Approximate values from a learned model (not simulated directly):

## Ca1 In2 Li4 O4 Se4 Si1 (P-42m)
ML-r2SCAN meta-GGA results
modulus of rigidity: 23.9 GPa